Estimates for ideal, clean interfaces

Task: estimate the estimated r2SCAN+rVV10 result for Sn(110) [I4$_1$/amd] on Na$_2$PtO$_2$(010) [Immm] (remark: this method failed a lab check: work of separation).
Answer: work of separation 0.89 J/m²

Task: estimate the estimated r2SCAN+rVV10 result for TiAl(101) on PbWO4(101) (scheelite structure) (remark: this method failed a lab check: a work of adhesion's change between two substrates).
Answer: work of separation 0.93 J/m²

Task: estimate the estimated r2SCAN+rVV10 result for Ti$_2$GaN(10$\bar{1}$0) [P6$_3$/mmc] on InSb(110) [F$\bar{4}$3m] (remark: this method failed a lab check: work of separation).
Answer: work of separation 1.05 J/m²

Task: estimate the estimated r2SCAN+rVV10 result for Cmcm NiB(010) on Pnma FeB(110).
Answer: work of separation 2.9 J/m²

Task: estimate the estimated r2SCAN+rVV10 result for P63/mmc Nb2AlC(0001) on I4/mcm CoSn2(101).
Answer: work of separation 3.46 J/m²

Q: What does estimated r2SCAN+rVV10 give for CsAuCl$_3$(112) [I4/mmm] on AlSb(110) [F$\bar{4}$3m]?
A: The work of separation is 1.09 J/m².

Task: estimate the estimated r2SCAN+rVV10 result for I-43d Cu15Si4(110) on Pm-3m Ca3SnO(110) (remark: this method failed a lab check: work of separation).
Answer: work of separation 1.89 J/m²

Task: estimate the estimated r2SCAN+rVV10 result for KLaO$_2$(10$\bar{1}$4) [R$\bar{3}$m] on KF(100) [Fm$\bar{3}$m].
Answer: work of separation 0.8 J/m²

Task: estimate the estimated r2SCAN+rVV10 result for Ti$_2$C(110) [Fd$\bar{3}$m] on Nb$_3$Sn(110) [Pm$\bar{3}$n].
Answer: work of separation 4.28 J/m²

Task: estimate the estimated r2SCAN+rVV10 result for KMgF$_3$(100) [Pm$\bar{3}$m] on ZnF$_2$(101) [P4$_2$/mnm].
Answer: work of separation 0.61 J/m²

Task: estimate the estimated r2SCAN+rVV10 result for NiAl(110) [Pm$\bar{3}$m] on Zr$_2$InN(0001) [P6$_3$/mmc].
Answer: work of separation 4.09 J/m²

Task: estimate the estimated r2SCAN+rVV10 result for TaP(001) [I4$_1$md] on AgBr(100) [Fm$\bar{3}$m] (remark: this method failed a lab check: work of separation).
Answer: work of separation 2.28 J/m²

Task: estimate the estimated r2SCAN+rVV10 result for Ta(111) [Im$\bar{3}$m] on PrCd(111) [Pm$\bar{3}$m].
Answer: work of separation 2.84 J/m²

Task: estimate the estimated r2SCAN+rVV10 result for Ag$_3$Sn(100) [Pmmn] on TiN(100) [Fm$\bar{3}$m].
Answer: work of separation 1.17 J/m²

Task: estimate the estimated r2SCAN+rVV10 result for Li(100) [Im$\bar{3}$m] on Ta$_2$Se(001) [P4/nmm].
Answer: work of separation 1.04 J/m²

Q: What does estimated r2SCAN+rVV10 give for WB(001) [I4$_1$/amd] on CuBS$_2$(103) [I$\bar{4}$2d] (remark: this method failed a lab check: work of separation)?
A: The work of separation is 1.37 J/m².